Estimated by a model fitted to DFT

Formula	Space group	System	Functional	Remark	Result
rhombohedral lanthanum aluminate	R-3c, rhombohedral	Na incorporated on the Al sublattice next to a Cl interstitial	ML-predicted DFT-HSE06	shallow levels aren't counted	acceptor ionization energy (-1/0) 1.02 eV
MgO	Fm-3m	In on Mg's site next to La on Mg's site	ML-predicted DFT-HSE06	shallow levels aren't counted	charge-state transition level (0/+1) referenced to the VBM 6.16 eV
bixbyite In2O3	Ia-3	Ca on In's site next to Ti on In's site	ML-estimated DFT-HSE06	shallow levels aren't counted	charge-state transition level (+1/+2) referenced to the VBM 0.1 eV
HZO	Pc, monoclinic	Li incorporated on the Zr sublattice next to Si incorporated on the Hf sublattice, ordered alloy phase	surrogate DFT-HSE06	shallow levels aren't counted	acceptor ionization energy (-1/0) 1.22 eV